Machine-learning estimates, not calculations

Task: estimate the surrogate r2SCAN result for interstitial Cr in the +3 charge state in cuprite Cu2O.
Answer: migration enthalpy 0.89 eV

Q: What does estimated r2SCAN give for the +2 state of interstitial Ba in rhombohedral YOF?
A: The hopping barrier for long-range diffusion is 1.82 eV.

Task: estimate the ML-estimated r2SCAN result for Sn migration by the vacancy mechanism in SiC [P63mc] (4H, on C's site, paired with a vacancy of C, charge +2).
Answer: rate-limiting migration barrier 6.8 eV

Task: estimate the estimated HSE06 result for an extra, interstitial Cu atom beside Si in place of one In atom in zinc-blende InP.
Answer: binding energy when E_F lies at the conduction band's bottom -0.26 eV

Task: estimate the surrogate r2SCAN result for vanadium migration by the interstitial mechanism in ZnS [F-43m] (zinc-blende, charge +2).
Answer: migration barrier 1.26 eV

Task: estimate the ML-estimated HSE06 result for Cu on Ti's site next to Na on Sr's site in tetragonal SrTiO3 (remark: shallow levels aren't counted).
Answer: transition level above valence band (-2/-3) 1.51 eV

Q: What does ML-estimated HSE06 give for a vacancy on the O sublattice next to N on the O sublattice in monoclinic HfO2?
A: The binding energy when E_F lies at the host's own trapped hole's level is -1.52 eV.

Q: What does ML-estimated HSE06 give for substitutional nitrogen on the silicon sublattice next to antimony replacing a silicon atom in zinc-blende SiGe (an ordered alloy) (remark: shallow levels aren't counted)?
A: The position of the +2/+1 level above the VBM is 0.07 eV.

Task: estimate the ML-estimated HSE06 result for F on Se's site next to interstitial H in 2H-WSe2 [P63/mmc].
Answer: complex binding energy for total charge +1 0.36 eV

Task: estimate the ML-estimated HSE06 result for Zr(i) carrying total charge +4 in YF3 (orthorhombic).
Answer: energy barrier for diffusion (excluding formation) 2.31 eV

Q: What does ML-estimated HSE06 give for the zinc vacancy beside titanium in place of one indium atom in InGaZnO4 [P2/m] (an ordered alloy) (remark: shallow levels aren't counted)?
A: The transition level above valence band (+1/-1) is 0.86 eV.

Q: What does estimated HSE06 give for the C_O-Sr_Ti pair in anatase TiO2 (remark: shallow levels aren't counted)?
A: The (0/-1) level measured from the valence band maximum is 3.36 eV.